Surrogate-model predictions

{"compound": "Ti₂AlN(101̄0) (P6₃/mmc)/GeO₂(100) (P4₂/mnm)", "method": "estimated r2SCAN+rVV10", "remark": "this method failed a lab check: work of separation", "separation work [J m⁻²]": 2.34}